| crystal | symmetry | method | elastic anisotropy index Aᵁ |
|---|---|---|---|
| heazlewoodite (Ni3S2) | - | ML-r2SCAN+rVV10 | 0.106 |
| Sr4TiSi22Au4 | I4/mmm | ML-r²SCAN | 0.265 |
| Rb4CdSnTe7 | Cm | ML-r2SCAN+rVV10 | 0.75 |
| U4Fe7As6 | Im-3m | ML-r²SCAN | 0.112 |
| Bi9Te4As2Se2N | C2/c | ML-r2SCAN+rVV10 | 1.90 |
| La2Cu2ScO4S2 | P-4m2 | ML-r2SCAN+rVV10 | 1.13 |
| La3(TeO6)(SmO3) | P63 | ML-r²SCAN | 0.076 |
| NaAlIn14Te23 | P3221 | ML-r2SCAN+rVV10 | 0.44 |
| V2CrSn | P4/mmm | ML-r²SCAN | 0.208 |
| VGa2Sn2PdAu | Pmm2 | ML-r²SCAN | 0.56 |
| Ba21La4Zn6Sb26 | P2_1/m | ML-r2SCAN+rVV10 | 0.229 |
| ThU3FeNi3P4 | Pmma | ML-r²SCAN | 0.132 |